Machine-learning estimates, not calculations

## Ni (111) bonded to Si-terminated Mo5Si3 (110) (W5Si3 type)
ML-r²SCAN+rVV10 results
remark: this method has passed no lab check, and failed one on pairs that react
work of separation: 4.5 J/m²

## Au (110) (Fm-3m)/SrMg2Sb2 (0001) (P-3m1) interface
ML-r²SCAN+rVV10 results
remark: this method failed a lab check: work of separation
work of separation: 1.9 J/m²

## FePt (101) (P4/mmm)/Nb4N5 (100) (I4/m) interface
ML-r²SCAN+rVV10 results
work of separation: 2.1 J/m²

## NbAs (001) (I41md)/MgO (100) (Fm-3m) interface
ML-r²SCAN+rVV10 results
remark: this method failed a lab check: work of separation
work of separation: 1.1 J/m²

## VFeSb (110) (F-43m)/KTaO3 (110) (Pm-3m) interface
ML-r²SCAN+rVV10 results
work of separation: 1.9 J/m²

## Re (10-10) (P63/mmc)/SiS2 (010) (Ibam) interface
ML-r²SCAN+rVV10 results
remark: this method failed a lab check: work of separation
work of separation: 2 J/m²

## P63/mmc Ti(0001) on Fm-3m Fe3Al(100)
ML-r²SCAN+rVV10 results
work of separation: 4.5 J/m²

## Au (110) (Fm-3m)/MoB2 (10-11) (R-3m) interface
ML-r²SCAN+rVV10 results
work of separation: 3 J/m²

## SrH2 (001) (Pnma)/SnTe (100) (Fm-3m) interface
ML-r²SCAN+rVV10 results
work of separation: 0.5 J/m²

## Nb5N6 (10-12) (P63/mcm)/RbSmSe2 (10-11) (R-3m) interface
ML-r²SCAN+rVV10 results
remark: this method failed a lab check: work of separation
work of separation: 0.9 J/m²

## ScPt3 (100) (Pm-3m)/CuTe (001) (Pmmn) interface
ML-r²SCAN+rVV10 results
work of separation: 1.8 J/m²

## Ge2As2Te5 (0001) (P-3m1)/ZnSe (111)B (F-43m) interface
ML-r²SCAN+rVV10 results
work of separation: 0.4 J/m²